Machine-learning estimates for real and hypothetical materials:

[ML-HSE06] Ca4Hf3TiO12 (space group #6): static dielectric constant ε0 = 36.5
[ML-r2SCAN] Zn3InAlN4 (space group #14): hole effective mass = 1.18 mₑ
[ML-HSE06] CaNiV2O7 (space group #2): high-frequency dielectric constant = 4.05
[ML-r2SCAN on a learned potential's paths] Lu5Si6 (space group #65), Si vacancy diffusion, path: the easiest: migration energy ΔEm = 0.72 eV
[ML-r2SCAN+U] Sr3Rh3NbSi2O14 (space group #150) (remark: without LO-TO splitting): highest Γ-point phonon frequency = 993 cm^-1
[ML-r2SCAN with HSE06 band edges] PdSi on ZnO(0001) (remark: this method failed a lab check): electron Schottky barrier = -0.46 eV
[ML-r2SCAN] C3SiO8 (space group #71): me* = 2.24 mₑ
[ML-r2SCAN] largely disordered AlHf gate on HfO2 (remark: a learned potential made the glass; this method failed a lab check): Φm,eff = 3.60 eV
[ML-r2SCAN+rVV10] P63/mmc La(0001) on P63/mmc MoSe2(0001) (remark: this method failed a lab check): W_sep = 1.28 J/m²
[ML-r2SCAN with HSE06 band edges] Ni2In3/c-BN(001) (remark: this method failed a lab check): electron Schottky barrier = 3.18 eV
[ML-r2SCAN] NbMnTeAl (space group #216): bulk modulus B = 100 GPa
[ML-HSE06] YCrPaO6 (space group #47): predicted bandgap energy = 2.07 eV
[ML-r2SCAN+rVV10] K3Sr2EuSb2As (space group #38): hole effective mass = 22.2 mₑ
[ML-r2SCAN+D3] a-As23Sb10Te10Se57 (at.%) (remark: a learned potential made the glass): formation energy per atom (ΔEf) = -0.03 eV/atom
[ML-r2SCAN] Nb2Co2ReW (space group R-3m): rigidity modulus = 100 GPa
[ML-r2SCAN+rVV10] I-42d CdGeAs2(100) on R3c BaB2O4(11-20) (remark: this method failed a lab check): W_sep = 0.68 J/m²
[ML-r2SCAN] Sn (space group Fd-3m), dilute Au solute: solution enthalpy referenced to the pure solute element = 0.58 eV
[ML-r2SCAN] Be3Fe2Pd2Pt3 (space group Pmm2), (031) surface: specific surface energy = 1.93 J/m²
[ML-r2SCAN] Mg7Ge6Pd27Pt12 (space group #8): Drude plasma frequency = 2.90 eV
[ML-r2SCAN+rVV10] a-Al2O3–ZrO2 (44.9 mol% Al2O3, 55.1 mol% ZrO2) (remark: a learned potential made the glass): formation energy per atom (E_form) = -3.40 eV/atom
[ML-HSE06 with spin–orbit coupling] In0.8125Ga0.1875As0.1875P0.6875Sb0.125/In0.6875Al0.125Ga0.1875As heterostructure, pseudomorphic on GaAs0.9375Sb0.0625(001) (remark: this method failed a lab check): conduction band step from In0.8125Ga0.1875As0.1875P0.6875Sb0.125 to In0.6875Al0.125Ga0.1875As = -0.14 eV
[ML-r2SCAN+rVV10] Pd3Sn2Sb (space group #63): Drude plasma frequency = 5.80 eV
[ML-r2SCAN] crystalline TiZrN2 gate on Al2O3 (remark: a learned potential made the glass; this method failed a lab check): Φm,eff = 3.21 eV
[ML-r2SCAN] Fe10C7 (space group C2/m), (151) surface: E_vac − EF = 4.55 eV
[ML-r2SCAN] Pd8Ga2Sc (space group #71): predicted bandgap energy = 0.00 eV
[ML-r2SCAN with HSE06's shift] a-Al2O3–Bi2O3–SiO2 (41.8 mol% Al2O3, 22.1 mol% Bi2O3, 36.1 mol% SiO2) (remark: a learned potential made the glass; this method failed a lab check): predicted Tauc optical gap = 4.25 eV
[ML-r2SCAN] K3VS4 (space group #161): electronic contribution to the dielectric constant from r2SCAN = 3.84
[ML-r2SCAN+rVV10] Mo(110) in contact with YOF(0001) (rhombohedral oxyfluoride structure) (remark: this method failed a lab check): W_sep = 0.60 J/m²
[ML-r2SCAN] Zr4CuP5 (space group P2/m): ΔEf = -1.22 eV/atom
[ML-r2SCAN+U] CuTiO3 (space group Cc): ΔEf = -2.24 eV/atom
[ML-r2SCAN] BaPbS3 (space group #146): predicted bandgap energy = 0.86 eV
[ML-HSE06] Nb2Co2AlSb (space group #122): high-frequency dielectric constant = 20.5